ML-HSE06 gives Ta on the Mo site in BaMo4O8(PO4)2 in I-42m (remark: further charges may be stable) a trap level E_t − E_v (−1/0) of 2.55 eV.
ML-r2SCAN predicts that CuGaMoO5(110) surface in P-1 has an E_surf of 0.43 J/m².
ML-HSE06+SOC gives Si0.09375Ge0.90625/Si0.78125Ge0.21875 on Ge(110) (remark: this method failed a lab check) a conduction band offset E_c(Si0.78125Ge0.21875) − E_c(Si0.09375Ge0.90625) of -0.32 eV.
ML-r2SCAN gives Ge/Pt site exchange in Pt3Cu6Ge in Cmmm (charge: 0) a close anti-site pair energy of 0.83 eV.
ML-r2SCAN predicts that ordered Zn0.75Hg0.25Se2 in Pmna has a m_h of 0.73 m_0.
ML-r²SCAN and r²SCAN+rVV10 predicts that K2Gd2SO3 in Pmm2 has a static dielectric constant κ of 13.0.
ML-r2SCAN gives Ag6RhSb2 in C2/m a formation energy of 0.01 eV atom⁻¹.
ML-r2SCAN predicts that Ga2ZnSiSe2S2(100) surface in C2 (from the bulk band edges) has an ionization potential of 5.45 eV.